Machine-learning estimates, not calculations

We ran surrogate HSE06 on sodium replacing a hafnium atom next to interstitial cobalt in monoclinic HfO2 and found that its pair binding energy (Na_Hf(-3) + Co_i(0) → Na_Hf–Co_i(-3)) is 0.72 eV.

When Hf atom at an interstitial site in charge state 0 in SiC (3C) is calculated with surrogate HSE06, the activation energy for migration is 1.67 eV.

We ran surrogate r2SCAN on Mn_int with charge +1 in Al2O3 (C2/m) (θ-phase) and found that its migration barrier is 0.35 eV.